Properties predicted by machine learning for possibly hypothetical materials:

With ML-r2SCAN meta-GGA, we obtain for NiHfSi2O7 (C2, No. 5) (calculated at 300 K) a heat capacity weighted anharmonic linewidth percent of frequency of 2.30.